These calculated values have been blurred a little, so none is exact

According to approximate r2SCAN, Mg_i with charge +2 in YOF (rhombohedral) (remark: The lowest form's or the saddle's largest moves, in the smaller cell and then in HSE06, add up to over 0.8 Å, so HSE06's value is less sure) has a hopping barrier for long-range diffusion (in all three dimensions) of 3.04 eV.